# Machine-learning estimates for real and hypothetical materials (not first-principles results)

Calculations on amorphous 39.1Al2O3–43.8SiO2–17.2B2O3 (mol%) with ML-r²SCAN with HSE06's shift (remark: a learned potential made the glass; this method failed a lab check) yield a predicted Tauc-plot optical bandgap of 6.49 eV.